{"compound": "Cs3ErS3", "space_group": "C2/m", "method": "ML-r²SCAN", "modulus of rigidity [GPa]": 6.2}
{"compound": "Ge8H6N2O2", "space_group": "P-1", "method": "ML-r2SCAN+rVV10", "hole eff. mass [m₀]": 0.87}
{"compound": "In0.375Al0.4375Ga0.1875As/SiGe (3.125% Ge), pseudomorphic on InP(110)", "method": "ML-HSE06 + SOC", "remark": "this method failed a lab check", "conduction band lineup (Si0.96875Ge0.03125 measured from In0.375Al0.4375Ga0.1875As) [eV]": -0.46}
{"compound": "Mn7O18", "space_group": "P-1", "method": "ML-r2SCAN+U", "hole eff. mass [m₀]": 15.0}
{"compound": "Fr3KCd2Cl8", "space_group": "P-3m1", "method": "ML-r2SCAN+U+rVV10", "electron effective mass [m₀]": 0.44}
{"compound": "Sr4Be2AlGa3O13 (010) surface", "space_group": "Cm", "system": "from the bulk band edges", "method": "ML-HSE", "ionization potential [eV]": 6.36}
{"compound": "P63/mmc Ti2GaN(10-10) on Fm-3m NaBr(100)", "method": "ML-r2SCAN+rVV10 with HSE06 band edges", "remark": "this method failed a lab check", "Schottky barrier to the conduction band [eV]": 1.26}
{"compound": "LaGaZn2As2O2", "space_group": "R-3", "method": "ML-r²SCAN", "electron effective mass [m₀]": 0.217}